Machine-learning estimates, not calculations

Task: estimate the ML-HSE result for the Cu_i–Si_O pair in monoclinic hafnium oxide (P21/c).
Answer: pair binding energy for Si_O′′ + Cu_i^• -> (Si_O–Cu_i)′ (positive = bound) 1.77 eV